crystal  space group  system  theory  remark  ε(-1/0) − Ev [eV]
Li4Ta3NbO12  R3, rhombohedral  Ga replacing Ta  ML-r2SCAN with HSE06 band edges  further charges may be stable  1.30
Ba2CBi  Cc, monoclinic  Al replacing C  ML-r2SCAN with HSE06 band edges  further charges may be stable  0.52
SnO2  Pnna  Mn on Sn's site  ML-PBE0  further charges may be stable  2.83
CuSbS3  R-3, rhombohedral  O replacing Sb  ML-r2SCAN+rVV10 with HSE06 band edges  further charges may be stable  0.58